# Properties predicted by machine learning (not simulated directly)

With ML-DFT-r2SCAN, we obtain for V$_3$NbTa$_2$N$_3$ in R3 a phonon contribution to the Helmholtz free energy (T = 1000 K) of -232 meV/atom. With ML-DFT-r2SCAN, we obtain for Sn$_4$Ni$_4$Cu$_4$In$_2$Al$_5$Ti$_5$ in Pmm2 a modulus of elasticity of 172 GPa. With ML-DFT-r2SCAN, we obtain for RhCuGaNb in Pmmm a fraction of daylight transmitted by a 10-nm-thick film of 20.8 %. With ML-r²SCAN with HSE06's shift, we obtain for amorphous Si46La39B11Li4 oxide (remark: a learned potential made the glass; this method failed a lab check) an index of refraction (n) for 633 nm light of 1.758.